Compound & Space group & Case & Theory & Remark & Result \\
\hline
Ni6Sr3Sb4As2 (101) surface & Immm & - & ML-RPBE & - & adsorption energy of N by RPBE 0.67 eV \\
V7Cu8KF48 & P21/m & - & ML-r2SCAN meta-GGA & - & predicted band gap 0.00 eV \\
Cu (110) surface & Fm-3m & - & ML-r2SCAN meta-GGA & - & work function 4.50 eV \\
RuZrSi & P-62m & - & ML-r2SCAN, from the Fermi surface & - & mean plasma frequency 3.84 eV \\
Zn2RhLa & Cmcm & - & ML-r2SCAN meta-GGA & - & formation energy -0.58 eV per atom \\
AuLi3Ge2 (010) surface & Cmcm & - & ML-r2SCAN+rVV10 & - & surface energy 0.68 J/m² \\
HfO2 with a crystalline Ta3WN4 overlayer & - & - & ML-r2SCAN meta-GGA & a learned potential made the glass; this method failed a lab check & effective work function 4.70 eV \\
In4Sb2S9 & P21/m & - & ML-HSE06+D3 & - & predicted band gap 2.19 eV \\
Y3LaCl9F3 & P-1 & - & ML-r2SCAN meta-GGA & - & electronic permittivity 3.00 \\
In6PtGe2O9 & Fm-3m & N on the O site & ML-HSE06 hybrid DFT & further charges may be stable & transition level above valence band (+1/0) 0.46 eV \\
a-La0.81Hf0.19O1.595 & - & - & ML-r2SCAN+rVV10 & a learned potential made the glass & density 6.80 g/cm³ \\
ordered Li0.75Na0.25Cl & Pmn21 & - & ML-r2SCAN meta-GGA & - & hole mass 3.7 m_e \\
Bi4V3 & C2/m & - & ML-r2SCAN meta-GGA & - & shear modulus 35.9 GPa \\
Na7CN2 & C2/m & - & ML-r2SCAN meta-GGA & - & mean linear thermal expansion at 300 K 32.3 ppm/K \\
B18Co67Hf15 amorphous alloy & - & - & ML-r2SCAN meta-GGA & a learned potential made the glass; the modulus is about 15% above a fully relaxed glass's & Young's modulus 167 GPa \\
Ru2ZrTa (211) surface & Fm-3m & - & ML-r2SCAN meta-GGA & - & work function 3.78 eV \\